These calculated values have been blurred a little, so none is exact.

The approximate r2SCAN migration energy (E_m) parallel to [0 0 1] for Al_i migration in zircon-type HfSiO4 (q=+3) is about 0.49 eV.
For reference, the approximate r2SCAN migration barrier in all three dimensions for migration of the Ni_Zn–v_Zn pair in zinc blende ZnS (q=-2, unpaired electrons: 2) is about 1.2 eV.
Question: For Ru migration by the interstitial mechanism in WS2 (P63/mmc, bulk 2H, charge 0, unpaired electrons: 2), what is the migration energy barrier E_m parallel to the (0 0 1) plane in approximate r2SCAN? Answer: 0.36 eV.
Estimated migration energy (E_m) parallel to [0 0 1] for Ag migration by the interstitial mechanism in SiO2 (P3221, α-quartz, charge +1) (approximate r2SCAN): about 0.0 eV.
For migration of the Ge_Sc–v_Sc pair in bixbyite Sc2O3 (q=-2), the approximate r2SCAN migration barrier in all three dimensions is 2.4 eV.
Here the migration barrier in all three dimensions for Ga_i migration in zinc blende InP (q=+1) is given by approximate r2SCAN as about 1.6 eV.
For reference, the approximate HSE06 migration energy (E_m) parallel to [1 0 0] for As_i migration in ordered ferroelectric HfZrO4 (q=+5) is about 2.86 eV.
